Estimates, from a fitted model

# ML-estimated volume per atom [Å³]; ML-estimated heat conductivity [W/(m K)]; ML-estimated Young's modulus [gigapascals]
Mg4Nb2S9 (magnesium niobium sulfide) is 19.8, 1.74, 80
TiTl2Si3O9 is 14.0, 1.71, 119
YP2H5O7 is 11.1, 2.45, 45.7
BaAl2P2 (barium aluminum phosphide) is 24, 3.46, 91
TbAlGe5 (terbium aluminum germanide) is 19.6, 16.4, 111
SmSi2Ir is 17.9, 19.8, 156
TlP3Se2O12 is 14.2, 1.67, 53
HgZr4H8N6O4 is 10.2, 1.93, 108